| Compound | Space group | Functional | Result |
|---|---|---|---|
| Bi$_{11}$RhLa | C2/m, monoclinic | ML-DFT (r2SCAN) | Drude plasma frequency 3.21 eV |
| Fe$_{2}$Eu$_{5}$ | C2/c, monoclinic | ML-DFT (r2SCAN) | Drude plasma frequency 1.33 eV |
| VPt | Fm-3m | ML-r2SCAN, from the Fermi surface | average plasma frequency ω$_{p}$ 4.71 eV |
| WPaNO | P-3, trigonal | an ML model of the bands' velocities (r2SCAN, with PBEsol's spin-orbit correction) | intraband plasma energy at the r2SCAN level 2.17 eV |
| LiPt5Cu3 | P-3m1 | ML-DFT (r2SCAN) | Drude plasma frequency 6.41 eV |
| Cs$_{3}$Lu$_{3}$Ga$_{2}$Si$_{4}$Sb$_{6}$Au$_{10}$ | Cm, monoclinic | ML-r2SCAN, from the Fermi surface | average plasma frequency ω$_{p}$ 2.38 eV |
| Ti$_{8}$C$_{3}$N$_{4}$ | C2/m, monoclinic | ML-DFT (r2SCAN) | Drude plasma frequency 3.56 eV |
| DyOs2 | Fd-3m | ML-DFT (r2SCAN) | Drude plasma frequency 3.87 eV |
| Zn$_{2}$CuAu | Fm-3m, cubic | ML-DFT (r2SCAN) | Drude plasma frequency 9.43 eV |
| La5Ga2Te | I4/mcm | ML-DFT (r2SCAN) | Drude plasma frequency 1.86 eV |
| Fe$_{2}$Cu$_{2}$Ti | Immm, orthorhombic | ML-DFT (r2SCAN) | Drude plasma frequency 4.34 eV |
| Tl$_{2}$HoCa | Pmc2$_{1}$, orthorhombic | ML-DFT (r2SCAN) | Drude plasma frequency 3.14 eV |
| Cu3Ru4O12 | Im-3 | ML-r2SCAN+U | Drude plasma frequency 2.16 eV |
| Cu$_{2}$Au$_{4}$K | I4/mcm, tetragonal | ML-DFT (r2SCAN) | Drude plasma frequency 5.11 eV |
| CaCu6Ge2 | Cmcm | ML-DFT (r2SCAN) | Drude plasma frequency 4.92 eV |
| AlIrCaSi | Amm2, orthorhombic | ML-DFT (r2SCAN) | Drude plasma frequency 4.37 eV |
| InBi$_{5}$ | C2/m, monoclinic | ML-DFT (r2SCAN) | Drude plasma frequency 6.59 eV |
| BiGaPd$_{6}$ | P4/mmm, tetragonal | ML-DFT (r2SCAN) | Drude plasma frequency 2.32 eV |
| AgRhSi$_{2}$ | Cmcm, orthorhombic | ML-DFT (r2SCAN) | Drude plasma frequency 3.96 eV |
| RuWZn$_{14}$ | Cmmm, orthorhombic | ML-DFT (r2SCAN) | Drude plasma frequency 3.90 eV |
| FeRu$_{2}$La$_{5}$ | I4/mcm, tetragonal | ML-DFT (r2SCAN) | Drude plasma frequency 2.30 eV |
| TiZr$_{5}$N$_{2}$ | Cmcm, orthorhombic | ML-DFT (r2SCAN) | Drude plasma frequency 2.65 eV |
| Rh$_{2}$Cu$_{3}$Ag | Cmmm, orthorhombic | ML-DFT (r2SCAN) | Drude plasma frequency 4.73 eV |
| Ir$_{2}$VNb | P4/mmm, tetragonal | ML-DFT (r2SCAN) | Drude plasma frequency 5.67 eV |